Estimated by a model fitted to DFT

ML-DFT-r2SCAN gives Zn-vacancy-assisted migration of Zn-site Mg in cubic ZnTe (F-43m) (zinc-blende, charge state -2) a migration barrier of 1.27 eV.

ML-estimated DFT-r2SCAN gives diffusion of interstitial Zr in cubic Si (Fd-3m) (diamond-cubic, charge state +4) a migration barrier of 1.65 eV.

surrogate DFT-HSE06 gives the Mn-Mg pair (Mn_Hf–Mg_Hf) in monoclinic HfO2 (P21/c) (remark: shallow levels aren't counted) a trap level Et − Ev (3-/4-) of 3.43 eV.

estimated DFT-HSE06 gives Mn on Al's site next to interstitial C in wurtzite AlN (P63mc) (remark: shallow levels aren't counted) a trap level Et − Ev (0/-) of 3.13 eV.

surrogate DFT-HSE06 predicts that the vacancy-Ge pair (V_Mo–Ge_Mo) in 2H-MoS2 (P63/mmc) has a complex binding energy for (Ge_Mo-V_Mo)′′ formed from Ge_Mo′ + V_Mo′ (isolated defects minus complex) of 0.6 eV.

surrogate DFT-HSE06 gives the C-Se pair (C_i–Se_C) in diamond (C) a complex binding energy for neutral defects (isolated defects minus complex) of 5.14 eV.

ML-estimated DFT-HSE06 gives the N-I pair (N_O–I_O) in bixbyite In2O3 (Ia-3) a complex binding energy for Fermi level in the middle of the gap (isolated defects minus complex) of 0.23 eV.

ML-DFT-r2SCAN gives diffusion of interstitial Zn in cubic Cu2O (Pn-3m) (cuprite, charge state 0) a migration barrier of 0.4 eV.

estimated DFT-HSE06 predicts that Br on N's site next to Sn on Ga's site in wurtzite GaN (P63mc) (remark: shallow levels aren't counted) has a trap depth Ec − Et (3+/+) of 1.04 eV.

ML-predicted DFT-HSE06 gives the F-C pair (F_O–C_O) in theta-Al2O3 (C2/m) (remark: shallow levels aren't counted) a trap level Et − Ev (3+/+) of 1.75 eV.

estimated DFT-HSE06 gives diffusion of interstitial In in tetragonal ZrSiO4 (I41/amd) (zircon-type, charge state +3) a migration barrier of 0.4 eV.

ML-DFT-HSE06 gives the vacancy-N pair (V_O–N_O) in cubic CeO2 (remark: shallow levels aren't counted) a trap level Et − Ev (+/0) of 3.05 eV.

ML-estimated DFT-HSE06 gives the Cu-Sn pair (Cu_i–Sn_In) in zinc-blende InP (F-43m) a complex binding energy for (Sn_In-Cu_i)^{••} formed from Sn_In^{•} + Cu_i^{•} (isolated defects minus complex) of -0.32 eV.

estimated DFT-HSE06 predicts that diffusion of interstitial Ar in rhombohedral LiTaO3 (R3c) (rhombohedral, charge state 0) has a migration barrier of 0.85 eV.

surrogate DFT-HSE06 predicts that the Mg-Cd pair (Mg_B–Cd_B) in h-BN (P63/mmc) has a complex binding energy for neutral defects (isolated defects minus complex) of 1.39 eV.

estimated DFT-r2SCAN predicts that Cl migration by the vacancy mechanism in La2O3 (P-3m1) (hexagonal, on O's site, paired with a vacancy of O, charge -1) has a migration barrier of 2.78 eV.